Machine-learning estimates, not calculations

| crystal | functional | remark | result |
|---|---|---|---|
| NbC(100) grown on MgB4(101) | ML-r²SCAN+rVV10 | this method failed a lab check: work of separation | work per unit area to separate the interface into two free surfaces 2.19 J/m2 |
| Ti(10-10) grown on ScGe(010) | ML-r²SCAN+rVV10 | - | work per unit area to separate the interface into two free surfaces 2.91 J/m2 |
| Fm-3m ThGe(100) on P-3m1 ZrS2(0001) | ML-r²SCAN+rVV10 | this method failed a lab check: work of separation | work per unit area to separate the interface into two free surfaces 0.93 J/m2 |
| SiO2(111) (α-cristobalite type)–Y(0001) interface | ML-r²SCAN+rVV10 | this method failed a lab check: a work of adhesion's change between two substrates | reversible work per unit area to separate the interface into two free surfaces 2.09 J/m2 |
| P4/nmm NdOCl(001) on R-3m LiCoO2(10-14) | ML-r²SCAN+rVV10 | - | work per unit area to separate the interface into two free surfaces 0.49 J/m2 |
| Ir2Si(010) grown on AlB2-type YSi2(10-10) | ML-r²SCAN+rVV10 | - | work per unit area to separate the interface into two free surfaces 4.32 J/m2 |
| cubic ZrO2(110) grown on RbF(100) | ML-r²SCAN+rVV10 | - | work per unit area to separate the interface into two free surfaces 0.67 J/m2 |
| Ga2S3(010) grown on SrS(100) | ML-r²SCAN+rVV10 | - | work per unit area to separate the interface into two free surfaces 0.45 J/m2 |
| Fm-3m Ir2P(110) on I-42d CuInS2(110) | ML-r²SCAN+rVV10 | this method failed a lab check: work of separation | work per unit area to separate the interface into two free surfaces 1.89 J/m2 |
| I4/mmm Pt2Si(112) on F-43m BeS(110) | ML-r²SCAN+rVV10 | this method failed a lab check: work of separation | work per unit area to separate the interface into two free surfaces 0.85 J/m2 |
| I4/mmm Gd2BiO2(001) on Pm-3m TlCl(100) | ML-r²SCAN+rVV10 | this method failed a lab check: work of separation | work per unit area to separate the interface into two free surfaces 0.96 J/m2 |
| Hf3Ge2(110) grown on InP(110) | ML-r²SCAN+rVV10 | this method failed a lab check: work of separation | work per unit area to separate the interface into two free surfaces 2.5 J/m2 |
| Pm-3n V3Si(111) on I4/mmm In(001) | ML-r²SCAN+rVV10 | - | work per unit area to separate the interface into two free surfaces 2.67 J/m2 |
| fcc Co(111) grown on Sr3V2O8(0001) | ML-r²SCAN+rVV10 | this method failed a lab check: work of separation | work per unit area to separate the interface into two free surfaces 0.59 J/m2 |
| PdCu3(100) grown on CuAu(001) | ML-r²SCAN+rVV10 | - | work per unit area to separate the interface into two free surfaces 3.52 J/m2 |
| AgInS2(101) grown on RbCaF3(110) | ML-r²SCAN+rVV10 | - | work per unit area to separate the interface into two free surfaces 0.87 J/m2 |
| HfB12(110) grown on Bi4Si3O12(110) | ML-r²SCAN+rVV10 | this method failed a lab check: work of separation | work per unit area to separate the interface into two free surfaces 1.56 J/m2 |
| Nb3Si(100) grown on Bi2Ir2O7(100) | ML-r²SCAN+rVV10 | - | work per unit area to separate the interface into two free surfaces 3.69 J/m2 |
| Sb(0001) grown on Cr3C2(100) | ML-r²SCAN+rVV10 | - | work per unit area to separate the interface into two free surfaces 2.03 J/m2 |
| Ir(111) grown on Mg(10-10) | ML-r²SCAN+rVV10 | - | work per unit area to separate the interface into two free surfaces 3.45 J/m2 |
| Sr(10-10) grown on VB(111) | ML-r²SCAN+rVV10 | - | work per unit area to separate the interface into two free surfaces 1.97 J/m2 |
| In2O3(11−20) (corundum type)–Ti(0001) interface | ML-r²SCAN+rVV10 | this method failed a lab check: a work of adhesion's change between two substrates | reversible work per unit area to separate the interface into two free surfaces 5.47 J/m2 |
| TiRu(100) grown on Zr3AlN(021) | ML-r²SCAN+rVV10 | - | work per unit area to separate the interface into two free surfaces 5.35 J/m2 |
| LaNi2(110) grown on Ta6S(001) | ML-r²SCAN+rVV10 | - | work per unit area to separate the interface into two free surfaces 3.87 J/m2 |
| Ti2O(01-11) grown on Ti2N(111) | ML-r²SCAN+rVV10 | - | work per unit area to separate the interface into two free surfaces 4.53 J/m2 |
| LaCuO3(01-12) grown on CoSi2(110) | ML-r²SCAN+rVV10 | - | work per unit area to separate the interface into two free surfaces 4.66 J/m2 |
| fcc Co(110) grown on TmTl(110) | ML-r²SCAN+rVV10 | - | work per unit area to separate the interface into two free surfaces 3.1 J/m2 |
| PaAs2(001) grown on CoB(210) | ML-r²SCAN+rVV10 | - | work per unit area to separate the interface into two free surfaces 2.16 J/m2 |
| Rb2TeCl6(100) grown on PrN(100) | ML-r²SCAN+rVV10 | - | work per unit area to separate the interface into two free surfaces 0.29 J/m2 |
| Zr(10-10) grown on CoPt(100) | ML-r²SCAN+rVV10 | - | work per unit area to separate the interface into two free surfaces 5.12 J/m2 |
| Ce(111) on Ta2C(01−11) (anti-CdI2 structure) | ML-r²SCAN+rVV10 | this method has passed no lab check, and failed one on pairs that react | reversible work per unit area to separate the interface into two free surfaces 3.15 J/m2 |
| ZrO2(110) (polar orthorhombic hafnia type)–Zn(0001) interface | ML-r²SCAN+rVV10 | this method failed a lab check: a work of adhesion's change between two substrates | reversible work per unit area to separate the interface into two free surfaces 0.96 J/m2 |